# Values estimated by a neural network for materials that may not exist (not simulated directly)

zinc silicon arsenide (ZnSiAs$_2$) (I$\bar{4}$2d), point defect $\mathrm{Ge_{Zn}}$ by ML-r²SCAN with HSE06 band edges (remark: further charges may be stable) -> transition level above valence band (+1/0) 1.2 eV
V$_2$P$_2$Se$_6$ (P2$_1$/c), point defect $\mathrm{Va_{Se}}$ by ML-DD-RSH-CAM (remark: further charges may be stable) -> transition level above valence band (+1/0) 0.4 eV
NaAg3O4 (P21/c), Mg on Na's site by ML-DD-RSH-CAM (remark: further charges may be stable) -> transition level above valence band (+1/0) 1.6 eV
strontium indium sulfide (SrIn$_2$S$_4$) (Cccm), point defect $\mathrm{In_{i}}$ by ML-r²SCAN with HSE06 band edges (remark: further charges may be stable) -> transition level above valence band (+1/0) 3.1 eV